Surrogate-model predictions for possibly hypothetical materials:

1. Pt(100) deposited on BaZnOS(010): ML-r2SCAN+rVV10 with HSE06 band edges (remark: this method failed a lab check) electron barrier height 1.26 eV
2. ScSi(001) deposited on ScAlN2(100) [wurtzite (11-20)]: ML-r2SCAN+rVV10 with HSE06 band edges (remark: this method failed a lab check) electron barrier height 1.70 eV
3. Pt(100) deposited on Ba3P2O8(0001): ML-r2SCAN+rVV10 with HSE06 band edges (remark: this method failed a lab check) electron barrier height 5.00 eV
4. P63/mmc Zn(0001) on I222 Ag2BaSnS4(010): ML-r2SCAN+rVV10 with HSE06 band edges (remark: this method failed a lab check) electron barrier height 0.55 eV
5. ErMg(100) deposited on Cu2ZnGeS4(001): ML-r2SCAN+rVV10 with HSE06 band edges (remark: this method failed a lab check; 4f levels left out) electron barrier height 0.94 eV
6. Pd(110) deposited on TbAsO4(110): ML-r2SCAN+rVV10 with HSE06 band edges (remark: this method failed a lab check; 4f levels left out) electron barrier height 2.13 eV
7. TiSi(001) deposited on LaBr3(10-10): ML-r2SCAN+rVV10 with HSE06 band edges (remark: this method failed a lab check) electron barrier height 0.96 eV
8. SrAg5(10-10) deposited on BaZnOS(110), fit 2: ML-r2SCAN+rVV10 with HSE06 band edges (remark: this method failed a lab check) electron barrier height 1.42 eV
9. Ag2F(10-10) deposited on BeAl2O4(101): ML-r2SCAN+rVV10 with HSE06 band edges (remark: this method failed a lab check) electron barrier height 5.18 eV
10. Nb21S8(100) deposited on BaS(100): ML-r2SCAN+rVV10 with HSE06 band edges (remark: this method failed a lab check) electron barrier height 0.27 eV
11. PrCd(110) deposited on YFeO3(001): ML-r2SCAN+rVV10 with HSE06 band edges (remark: this method failed a lab check; 4f levels left out) electron barrier height 0.91 eV
12. ThNi2(0001) deposited on TeO3(01-12): ML-r2SCAN+rVV10 with HSE06 band edges (remark: this method failed a lab check) electron barrier height -0.27 eV
13. Nb3Se4(10-10) deposited on AlF3(01-12): ML-r2SCAN+rVV10 with HSE06 band edges (remark: this method failed a lab check) electron barrier height 2.61 eV
14. Ag3Sn(100) deposited on hexagonal BN(0001): ML-r2SCAN+rVV10 with HSE06 band edges (remark: this method failed a lab check) electron barrier height 2.91 eV
15. I4/mmm Mn2Au(001) on I4/mmm Cs2HgO2(110), fit 2: ML-r2SCAN+rVV10 with HSE06 band edges (remark: this method failed a lab check) electron barrier height 0.73 eV
16. AuSn(10-10) deposited on Rb2HgO2(001), fit 2: ML-r2SCAN+rVV10 with HSE06 band edges (remark: this method failed a lab check) electron barrier height 2.03 eV